Estimated by a model fitted to DFT

* bulk 2H-WSe2, Mo interstitial, q = +3: ML-predicted r2SCAN rate-limiting migration barrier 1.59 eV
* 4H-SiC, Ag_C-P_C complex: estimated HSE06 (remark: shallow levels aren't counted) ε(+2/+1) referenced to the valence band edge 0.57 eV